crystal, symmetry, theory, rigidity modulus [GPa]
Ba₂InSn₂ intermetallic, "C2/m, monoclinic", ML-r²SCAN, 18.3
Nb11Co2Zr3, Pm-3m, ML-r²SCAN, 46.5
aluminum titanium nitride (Al₂Ti₅N₃), "R3̄m, rhombohedral", ML-r²SCAN, 135
Zr4ScCoTe3N2, Pm, ML-r²SCAN, 61